Surrogate-model predictions for possibly hypothetical materials (not calculations):

With ML-r2SCAN with HSE06 band edges, we obtain for IrO2 in contact with 6H-SiC(0001) (remark: this method failed a lab check) an electron Schottky barrier of 1.70 eV. With ML-HSE06 hybrid DFT, we obtain for a-Si14.8Ti11.4Mg10.7O63.1 (remark: a learned potential made the glass) a predicted E_gap (incl. tail states) of 4.43 eV. Calculations on amorphous As29Sb5Se58S8 with an ML model of a learned potential yield a ρ of 4.22 g/cm^3. Calculations on the a-ZrO1.45N0.36/Ga2AsSb insulator-semiconductor interface with ML-r2SCAN with hybrid band edges (remark: a learned potential made the glass; this method failed a lab check) yield a conduction band step from Ga2AsSb to Zr1O1.45N0.36 of 1.53 eV. Calculations on the (001) surface of Sr2AuO3 (Cmcm) with ML-r2SCAN+rVV10 yield a VBM depth below vacuum of 4.09 eV. With ML-r2SCAN meta-GGA, we obtain for Nb3Ga2 in contact with Si(110), with S segregated at the interface an interfacial energy of 0.52 J m⁻². With ML-r2SCAN meta-GGA, we obtain for a-Al2O3 with a largely disordered Ca metal gate, interfacial oxygen 7 nm⁻² (remark: a learned potential made the glass) a work of separation W_sep without relaxation of 2.54 J m⁻². With ML-RPBE, we obtain for a (110)-oriented Zn9Au2Sm surface (No. 141) a CO adsorption energy (RPBE) of -0.64 eV. Calculations on a stack with a mixed oxide of phosphorus (75%) and uranium (25%) between amorphous SiO2 and amorphous HfO2 with ML-r2SCAN meta-GGA (remark: a learned potential made the glass; this method failed a lab check; the HfO2 is largely crystalline) yield a Vth shift of -0.533 V. Calculations on Al_Fe in Fe2O3 (No. 167) with ML-r2SCAN with HSE06 band edges (remark: further charges may be stable) yield a (0/+) defect level above the top of the valence band of 0.39 eV. Calculations on GaAl2BiS6 (No. 11) with ML-r2SCAN+rVV10 yield a bulk modulus B of 40.2 GPa. Calculations on Ge2IrO6 (No. 113) with ML-r2SCAN meta-GGA yield a bulk modulus B of 270 GPa.